Estimated by a model fitted to DFT

surrogate r2SCAN+rVV10 gives P-3m1 BaMg2P2(0001) on Fm-3m Cs2PtCl6(111) an ideal work of separation of 0.66 J m⁻².